At the ML-r²SCAN+rVV10 level, Rb$_2$MgSb$_4$O$_{12}$ in R$\bar{3}$, rhombohedral shows an effective mass of electrons of 0.42 m₀.

At the ML-r²SCAN level, SrYAgS3 in C2/m shows an effective mass of electrons of 0.42 m₀.

At the ML-r²SCAN+rVV10 level, the sodium silver lead bromide NaAgPbBr$_4$ in Imma, orthorhombic shows an effective mass of electrons of 0.62 m₀.

At the ML-r²SCAN+rVV10 level, Ca6N2Te3 in Ibam shows an effective mass of electrons of 0.63 m₀.

At the ML-r²SCAN level, RaY₂F₈ in C2/m, monoclinic shows an effective mass of electrons of 0.80 m₀.

At the ML-r²SCAN+U level, FePt2SbO8 in P1 shows an effective mass of electrons of 2.05 m₀.

According to ML-r²SCAN+rVV10, Bi$_2$GeO$_4$ in R$\bar{3}$m, rhombohedral has an effective mass of electrons of 0.44 m₀.

At the ML-r²SCAN+rVV10 level, C$_4$H$_7$SbO$_2$Cr$_2$ in Fdd2, orthorhombic shows an effective mass of electrons of 5.4 m₀.

According to ML-r²SCAN+U, GdNiMgCoO$_6$ in Pc, monoclinic has an effective mass of electrons of 1.66 m₀.

According to ML-r²SCAN, the strontium hafnium sulfide Sr$_6$HfS$_8$ in Pm, monoclinic has an effective mass of electrons of 0.76 m₀.

At the ML-r²SCAN+rVV10 level, the cesium silver zirconium sulfide Cs$_2$Ag$_2$ZrS$_4$ in C222, orthorhombic shows an effective mass of electrons of 0.55 m₀.

At the ML-r²SCAN+rVV10 level, Cs$_8$Sb$_2$S in Pm$\bar{3}$m, cubic shows an effective mass of electrons of 0.29 m₀.

At the ML-r²SCAN+rVV10 level, Cs$_3$NaHoBe$_2$Cl$_{11}$ in Fm$\bar{3}$m, cubic shows an effective mass of electrons of 2.36 m₀.

At the ML-r²SCAN+rVV10 level, Ge$_4$As$_2$S$_7$ in R$\bar{3}$m, rhombohedral shows an effective mass of electrons of 0.33 m₀.

According to ML-r²SCAN+rVV10, Al$_3$Zn$_3$GeSb$_2$As$_3$ in P$\bar{4}$m2, tetragonal has an effective mass of electrons of 0.208 m₀.

At the ML-r²SCAN+rVV10 level, LiBiO$_2$(OH)$_2$ in Pm, monoclinic shows an effective mass of electrons of 0.48 m₀.

According to ML-r²SCAN, Ga(OH)F$_2$ in Pnma, orthorhombic has an effective mass of electrons of 0.45 m₀.

At the ML-r²SCAN+rVV10 level, the strontium bismuth iodide Sr$_2$BiI in R$\bar{3}$m, rhombohedral shows an effective mass of electrons of 0.36 m₀.

At the ML-r²SCAN level, Zr2SbON3 in P-3m1 shows an effective mass of electrons of 0.60 m₀.

At the ML-r²SCAN+rVV10 level, CuPoO$_4$·5H$_2$O in P$\bar{1}$, triclinic shows an effective mass of electrons of 14.8 m₀.

At the ML-r²SCAN+rVV10 level, the lanthanum magnesium telluride La$_2$Mg$_2$Te$_5$ in P$\bar{4}$m2, tetragonal shows an effective mass of electrons of 0.49 m₀.

According to ML-r²SCAN+rVV10, Al4SnBi2Te in P-1 has an effective mass of electrons of 0.248 m₀.

According to ML-r²SCAN, Tl2BaCr2O8 in R-3m has an effective mass of electrons of 3.4 m₀.

According to ML-r²SCAN, the sodium magnesium iron oxide NaMgFeO$_3$ in Cmc2$_1$, orthorhombic has an effective mass of electrons of 24.4 m₀.

According to ML-r²SCAN+U, VCrGeO$_6$ in P4$_2$nm, tetragonal has an effective mass of electrons of 2.20 m₀.

At the ML-r²SCAN level, GdMgAsO in P4/nmm, tetragonal shows an effective mass of electrons of 0.90 m₀.

At the ML-r²SCAN+U level, the cesium iron molybdenum oxide CsFe$_2$MoO$_8$ in P$\bar{1}$, triclinic shows an effective mass of electrons of 7.0 m₀.

According to ML-r²SCAN+rVV10, the magnesium cadmium selenide MgCdSe$_2$ in R3m, rhombohedral has an effective mass of electrons of 0.164 m₀.

At the ML-r²SCAN+U level, Ni(BF$_4$)F in Pnma, orthorhombic shows an effective mass of electrons of 38 m₀.

According to ML-r²SCAN+U, K$_3$Ca$_3$MgCuSi$_2$O$_{10}$ in Pmc2$_1$, orthorhombic has an effective mass of electrons of 0.58 m₀.

According to ML-r²SCAN+rVV10, H$_2$ZrTeS$_2$ in P2$_1$/m, monoclinic has an effective mass of electrons of 0.75 m₀.

At the ML-HSE06 with spin-orbit coupling where it matters, over all directions level, CsKIn$_2$P$_4$O$_{14}$ in P2$_1$/c, monoclinic shows an effective mass of electrons of 0.53 m₀.